Within ML-HSE, glassy Ge16S62Sb10Ta12 (remark: a learned potential made the glass) is found to have an estimated gap without tail states of 2.49 eV.
YbCrO3 (Pnma) was studied in ML-r2SCAN+U, where its mean linear thermal expansion at 300 K equals 7.0 ppm/K.
Within ML-r²SCAN, the (101) surface plane of Zr2V12P7 (I-42m, #121) is found to have a work function of 3.90 eV.
Ra3CaTa2O9 (P-3m1, #164) was studied in ML-HSE, where its estimated band gap equals 4.91 eV.
Within ML-r2SCANh, BaGaTeO4 (Cm, #8) (remark: without LO-TO splitting) is found to have a highest zone-center phonon frequency of 804 cm-1.
BaZr2Ti4O13 (C2/m) was studied in ML-HSE, where its electronic permittivity equals 4.36.
glassy Si0.55Al0.31Y0.08Ta0.06OxNy (N/(N+O) = 0.06) was studied in ML-r²SCAN (remark: a learned potential made the glass), where its formation energy equals -2.90 eV/atom.
Within ML-r2SCAN with HSE06's shift, glassy B0.67La0.15Ti0.1Si0.08O1.59 (remark: a learned potential made the glass; this method failed a lab check) is found to have an estimated Tauc gap of 4.65 eV.
an In0.5625Ga0.4375As0.6875Sb0.3125/AlAs heterostructure, (001) orientation, at the in-plane lattice constant of AlP was studied in ML-HSE06 + spin-orbit coupling (remark: this method failed a lab check), where its electron barrier from the first layer into the second equals 0.22 eV.
Ag3InZrS4 (P-43m, #215) was studied in ML-r2SCAN+rVV10, where its mean electron effective mass equals 0.74 m_e.
The (Sn_Zr + Zr_Sn) defect complex in Zr4SnSi (P4/mcc, #124) (charge: 0) was studied in ML-r²SCAN, where its energy to exchange two nearby atoms equals 3.23 eV.
Within ML-r²SCAN, TiCrCuIr (F-43m, #216) is found to have a plasma frequency of 2.26 eV.
Within ML-r2SCAN+rVV10, Li2TlGaSe4 (I-4) is found to have a mean electron effective mass of 0.28 m_e.
An O vacancy in KCu4AsO4 (P21, #4) (in the growth that favours it most) was studied in ML-r2SCAN with HSE06 band edges (remark: further charges may be stable), where its formation energy with Fermi level in mid gap equals 1.20 eV.
Within ML-r2SCAN with HSE06's shift, glassy Al33Se64Zn3 (remark: a learned potential made the glass; this method failed a lab check) is found to have an estimated Tauc gap of 2.58 eV.
amorphous Si34Ge7Se59 was studied in ML-r2SCAN+rVV10 (remark: a learned potential made the glass), where its formation energy equals -0.31 eV/atom.
Within ML-r2SCAN+U, the (Be_La + La_Be) defect complex in BeLaV2O6 (P4/mmm, #123) (charge: 0) is found to have an energy to exchange two nearby atoms of 5.15 eV.
Within ML-r2SCAN on a learned potential's paths, Hg_i migration in HgZnS2 (P3m1, #156) (ion charge: 1, path: the easiest) is found to have a migration barrier of 0.32 eV.
Within ML-HSE, the (001) surface plane of Cs2SrPu2O7 (I4/mmm, #139) (from the bulk band edges) is found to have an ionization energy of 3.77 eV.
ErGa2 on GaP(001) was studied in ML-r²SCAN, where its interface energy equals 0.35 J/m².
Within an ML model of the study of a defect (r2SCAN+rVV10, against HSE06's band edges), a native Se interstitial in TlPrP2Se6 (P21/c, #14) (remark: further charges may be stable) is found to have a defect's formation energy in mid-gap, under the growth that favours it of 1.06 eV.
Within ML-r2SCAN+rVV10, Sr(001) on Pt-ended PtCoO2(0001) (delafossite structure) (remark: this method failed a lab check) is found to have a work of separation of 3.58 J/m².
ZnMn2SnO6 (R3) was studied in ML-r2SCAN+U and HSE06, where its static dielectric constant equals 16.4.
The (010) surface of CeGd6H13Se4 (Pmc21) was studied in ML-r2SCAN+rVV10, where its ionization energy equals 4.19 eV.
Ni2AuGa (Pmmn, #59) was studied in ML-r²SCAN, where its plasma frequency equals 5.43 eV.
Ra2TeO5 (C2, #5) was studied in ML-r²SCAN, where its formation energy equals -2.17 eV/atom.
Bi2Se3 monolayer/Pd(111) was studied in ML-r2SCAN+rVV10, where its unrelaxed work of separation equals 1.56 J/m².
Within ML-r²SCAN, glassy Si0.55Mg0.34Ta0.11O1.715 (remark: a learned potential made the glass) is found to have a formation energy of -2.92 eV/atom.
P on N's site in Si3N4 (P31c) was studied in ML-HSE (remark: further charges may be stable), where its transition level above valence band (0/-1) equals 5.13 eV.
Within ML-r2SCAN+rVV10 with HSE06 band edges, monolayer MoSSe (Se side down) on Y(10-10) (remark: this method failed a lab check) is found to have an electron barrier of 0.72 eV.
PbTl(OH)Te2·2H2O (Cm, #8) was studied in ML-optB86b-vdW, where its estimated band gap equals 0.86 eV.
Within ML-r2SCAN+rVV10, the tetragonal VNi3(112)/tetragonal TiAl3(112) interface (remark: this method failed a lab check) is found to have a work of separation of 4.60 J/m².